# Properties predicted by machine learning (not calculations)

We ran ML-HSE06 with spin–orbit coupling on the CdS1−xSex (x = 0.875)/ZnSe1−xTex (x = 0.8125) heterojunction, coherently strained to (001)-oriented InP (remark: this method failed a lab check) and found that its electron barrier from the first layer into the second is 1.3 eV.